compound	symmetry	system	theory	formation energy [eV]
LaSb3S6	P21/m	neutral Sb vacancy, Sb-rich	ML-r²SCAN+rVV10	2.1
Zr7PdO16	P1, No. 1	neutral palladium monovacancy (V_Pd), Pd-rich growth conditions	ML-r²SCAN	6.5
VFe3	P63/mmc, No. 194	neutral iron monovacancy (v_Fe), Fe-rich growth conditions	ML-r²SCAN	2.1
Ba3Au4Sb4	Immm	neutral Au vacancy, Au-rich	ML-r²SCAN	0.5
RaLi2GeS4	I-42m, No. 121	neutral radium monovacancy (V_Ra), Ra-rich growth conditions	ML-r²SCAN+rVV10	8.1
Cr36N19	C2/m, No. 12	neutral nitrogen monovacancy (V_N), N-rich growth conditions	ML-r²SCAN	1.2
Bi2S3	R-3m, No. 166	neutral bismuth monovacancy (V_Bi), Bi-rich growth conditions	ML-r²SCAN+rVV10	3.1
Au4Ta3	P4/nmm, No. 129	neutral gold monovacancy (V_Au), Au-rich growth conditions	ML-r²SCAN	1.1